Estimated by a model fitted to DFT

surrogate HSE06 run on cubic Sc2O3 (Ia-3), vacancy of O next to interstitial Mn (remark: shallow levels aren't counted) finished: transition level for +5/+4 relative to the VBM = 1.27 eV
estimated HSE06 run on monoclinic ZrO2, N replacing an O atom beside Ag at a Zr site (remark: shallow levels aren't counted) finished: +5/+4 ionization level above the VBM = 0.35 eV
ML-estimated HSE06 run on diamond cubic Si (Fd-3m), Mg on Si's site next to interstitial Si (remark: shallow levels aren't counted) finished: (+1/0) level measured from the valence band maximum = 0.55 eV
ML-HSE06 run on alpha-quartz GeO2, C on O's site next to Sn on Ge's site (remark: shallow levels aren't counted) finished: transition level above valence band (+3/+2) = 0.74 eV
surrogate HSE06 run on BN (F-43m), complex of the F-on-N substitution and W on the B sublattice at nearest-neighbour separation (remark: shallow levels aren't counted) finished: (+1/0) level measured from the valence band maximum = 4.15 eV
estimated HSE06 run on C (Fd-3m), Se_C substitution paired with a C_i interstitial (remark: shallow levels aren't counted) finished: transition level for +2/+1 relative to the VBM = 0.54 eV
surrogate HSE06 run on α-Al2O3, Mn_i defect in the first coordination shell of the Cu interstitial (remark: shallow levels aren't counted) finished: E(+1/0) − E_VBM = 6.42 eV
ML-HSE06 run on β-Si3N4, Sn_Si-Be_i complex (remark: shallow levels aren't counted) finished: thermodynamic 0/-2 level above the valence band = 4.83 eV